| Compound | Space group | Theory | Remark | Result |
|---|---|---|---|---|
| β-Ga0.75Al1.25O3/β-Ga0.5Al1.5O3 heterojunction, strained to β-Ga2O3 (−201) | - | an ML model of a dielectric-dependent hybrid + spin-orbit coupling | this method failed a lab check | conduction band offset of β-Al1.5Ga0.5O3 with respect to β-Al1.25Ga0.75O3 0.18 eV |
| La2MnInOs3(20-21) surface | P63/mmc, hexagonal | ML-r2SCAN | - | electron work function 3.29 eV |